Surrogate-model predictions

Y(0001) on NiGe(210) (MnP structure) | ML-predicted r2SCAN+rVV10 (remark: this method has passed no lab check, and failed one on pairs that react) | work of separation 3.1 J/m²
tetragonal CoPt(001)/hexagonal BeO(10-10) interface | ML-predicted r2SCAN+rVV10 (remark: this method failed a lab check: work of separation) | work of separation 1.33 J/m²
D88 Ti5Si3(10-10)/rhombohedral LaAlO3(11-20) interface | ML-predicted r2SCAN+rVV10 (remark: this method failed a lab check: work of separation) | work of separation 2.42 J/m²
hexagonal Ru(0001)/β-MoTe2(001) interface | ML-predicted r2SCAN+rVV10 | work of separation 1.84 J/m²